| crystal | symmetry | functional | minimum Drude plasma frequency over polarization directions [eV] |
|---|---|---|---|
| Zn₂Rh₂MgLa | #164 | ML-r²SCAN | 3.26 |
| NiCu₂SiTe₄ | #42 | ML-r2SCAN+rVV10 | 1.38 |
| In₄PdIrY₂ | #38 | ML-r²SCAN | 3.47 |
| SnLa₃Sb | #65 | ML-r2SCAN+rVV10 | 1.26 |
| Ba2GaInP | I41/acd | ML-r2SCAN+rVV10 | 0.83 |
| TiTa2Li8 | C2/m | ML-r²SCAN | 1.66 |
| Y2Rh5InB2 | P4/mbm | ML-r²SCAN | 2.42 |
| In₆Fe₃Pr | #59 | ML-r²SCAN | 2.13 |
| Zn₂Au₅Pd | #55 | ML-r²SCAN | 5.49 |
| Ti2Pd2Cu2InGa | P-4m2 | ML-r²SCAN | 3.06 |
| CaMgSiSnPt2 | Amm2 | ML-r²SCAN | 4.01 |
| Ba₄SiGeIr₆ | #194 | ML-r²SCAN | 1.84 |
| Ni₂SrBaSi₂ | #99 | ML-r2SCAN+rVV10 | 2.07 |
| GaPdCa₂ | #160 | ML-r2SCAN+rVV10 | 4.15 |
| Ni₂Co₂Zn₂LaCa₂ | #12 | ML-r²SCAN | 2.23 |
| SnDyGe₂ | #123 | ML-r²SCAN | 7.17 |
| Mg₃ScPt₁₂ | #123 | ML-r²SCAN | 4.52 |
| SmLa3Ag4 | P4/mmm | ML-r²SCAN | 4.04 |
| Sr2Ir2Pt | C2/c | ML-r²SCAN | 1.14 |
| MgEu₃Pt₁₂ | #123 | ML-r²SCAN | 2.67 |
| GaFe2Pt2 | C2/m | ML-r²SCAN | 5.16 |
| W₃Ta₄Ti₄ | #12 | ML-r²SCAN | 3.11 |
| BaNa₂Fr₂O₂ | #12 | ML-r2SCAN+rVV10 | 0.76 |
| Ta₃ScCa₄N₈ | #166 | ML-r²SCAN | 3.88 |
| AgMgLaGe₂ | #119 | ML-r²SCAN | 3.36 |
| Sr₅MgLa₆ | #12 | ML-r2SCAN+rVV10 | 1.64 |
| MgCu2As2 | I4/mmm | ML-r²SCAN | 4.84 |
| Y₈Ga₄Si₅Sn₅ | #121 | ML-r²SCAN | 2.25 |
| Cu₂PdSr₂ | #12 | ML-r²SCAN | 2.97 |
| NiAg2As2 | Ibam | ML-r²SCAN | 3.65 |
| La10Mg2Ga3Sb6Ir18 | P2 | ML-r²SCAN | 1.53 |
| In₄Au₅Ni | #12 | ML-r²SCAN | 5.07 |